{"compound": "Rh2GeO5", "space_group": "#36", "method": "ML-r²SCAN+U", "elastic shear modulus [GPa]": 87}